# Approximate values from a learned model (not calculations)

Compound	Symmetry	Method	VBM depth below vacuum [eV]
KRbBi2F8(10-14) surface	R3m	ML-r2SCAN	6.97